MgHg₂Cd₂Se₅ (space group I-4m2), hydrogen interstitial (Hᵢ)
functional: an ML model of the study of a defect (r2SCAN+rVV10, against HSE06's band edges)
remark: further charges may be stable
ΔHf of the defect at EF = E_VBM + Eg/2 in its most favorable growth limit: 1.0 eV

Cu (100) [Fm-3m]/Mg₂V₂O₇ (001) [P-1]
functional: ML-r2SCAN+rVV10 with HSE06 band edges
remark: this method failed a lab check
ΦBn: 0.4 eV

RbGe₂Br₅ (space group I4/mcm)
functional: ML-HSE06
predicted Eg: 3.1 eV

Ti₄Zn₂In₃ (space group C2/m), neutral missing indium atom (v_In), In-rich
functional: ML-r²SCAN
defect formation enthalpy ΔHf: 2.1 eV

amorphous Ta₀.₉La₀.₁O₂.₄ on a single-layer WS₂ substrate
functional: ML-r2SCAN with hybrid band edges
remark: a learned potential made the glass; this method failed a lab check
conduction band offset (CBO, barrier for electrons): 0.9 eV

LaNaTi₂O₆ (space group Cmmm)
functional: ML-r2SCANh
remark: without LO-TO splitting
maximum zone-center phonon frequency (no LO-TO splitting): 839 1/cm

Y₂Sc₆SiSb₃TeS₃ (space group Cm)
functional: ML-r2SCAN+rVV10
ΔHf: -1.5 eV/atom

BaSr₂Sb₂O₈ (space group R-3m)
functional: ML-r²SCAN
shear modulus of elasticity: 27 GPa

Lu6Mn3Co3Bi16O42 (space group R-3m)
functional: ML-HSE06
ε∞: 5.3

Ca₂ZrAuO₅ (space group P1), (001) surface plane, from the bulk band edges
functional: ML-HSE06
E_vac − E_VBM: 5.3 eV

BaNb4Zn3O12F4 (space group R-3)
functional: ML-HSE06
ε∞: 3.8

Zn₁₂Pd₂RuRh (space group P2/m)
functional: ML-r²SCAN
predicted Eg: 0.0 eV

(HfO₂)₀.₅₆₈(TiO₂)₀.₂₉₅(Al₂O₃)₀.₁₃₆ glass
functional: ML-r2SCAN+rVV10
remark: a learned potential made the glass
formation energy: -3.5 eV/atom

Sr₅CuNb₃₆O₉₆ (space group Pm)
functional: ML-HSE06
predicted Eg: 2.9 eV

Ge (111) [Fd-3m]/NaLuS₂ (10-14) [R-3m] heterostructure
functional: ML-r2SCAN+rVV10 with HSE06 band edges
VBO (Ge relative to NaLuS₂): 2.2 eV

MnCu₄Ni₆IrPd₆ (space group Cmmm)
functional: ML-r²SCAN
plasma energy ħω_p: 4.5 eV

(TiO₂)₀.₇₁(La₂O₃)₀.₂(B₂O₃)₀.₀₉ glass
functional: ML-r²SCAN
remark: a learned potential made the glass
DC dielectric constant: 23

crystalline Pt3Hf on amorphous Al2O3
functional: ML-r²SCAN
remark: a learned potential made the glass
work of adhesion Wad for rigid separation: 2.5 J m-2

CaTa₂V₂HgC₄ (space group P-3m1)
functional: ML-r²SCAN
ΔHf: -0.5 eV/atom

interface between Bi (0001) and corundum-type In₂O₃ (11−20)
functional: ML-r2SCAN+rVV10 with HSE06 band edges
ΦBn: -0.4 eV

YB₂ (10-10) [P6/mmm]/GaPO₄ (10-10) [P3₁21], coincidence cell 2
functional: ML-r2SCAN+rVV10 with HSE06 band edges
remark: this method failed a lab check
ΦBn: 0.8 eV

Cu(111) on YF3(111) (β-YF3 structure)
functional: ML-r2SCAN+rVV10 with HSE06 band edges
ΦBn: 4.3 eV

amorphous Sb96Y4 oxide
functional: an ML model of a learned potential
mass density (ρ): 4.4 g/cm3

PtSe₂ (0001) [P-3m1]/BaS (100) [Fm-3m], coincidence cell 2
functional: ML-r2SCAN+rVV10 with HSE06 band edges
remark: this method failed a lab check
ΦBn: 2.3 eV

WCo₂Cu (space group I4/mmm)
functional: ML-r²SCAN
ΔHf: 0.2 eV/atom

single-layer Bi₂Se₃ on a TaN (100) electrode
functional: ML-r2SCAN+rVV10
work of adhesion W_adh for rigid separation: 2.7 J m-2

Ge₃₆Sb₁₃S₅₁ glass (at.%)
functional: ML-r2SCAN+rVV10
remark: a learned potential made the glass
mass density (ρ): 3.8 g/cm3

Al(001) on SiO2(101) (α-cristobalite structure)
functional: ML-r2SCAN+rVV10 with HSE06 band edges
ΦBn: 3.6 eV

LaGaO₃ (100) [Pnma] deposited on CsS (011) [Immm]
functional: ML-r2SCAN+rVV10
remark: this method failed a lab check
ideal work of separation: 0.5 J m-2

amorphous Zr50Ti25Al25 oxide
functional: ML-r2SCAN+rVV10
remark: a learned potential made the glass
Young modulus: 139 GPa

SrYAgTe3 (space group Cmcm), (010) surface
functional: ML-r2SCAN+rVV10
surface energy γ: 0.6 J m-2

DyBi₂O₄I (space group P4/mmm), promethium at the dysprosium position (Pm_Dy), in the growth that favours it most
functional: ML-r2SCAN with HSE06 band edges
remark: further charges may be stable
E_form (EF at midgap): -0.1 eV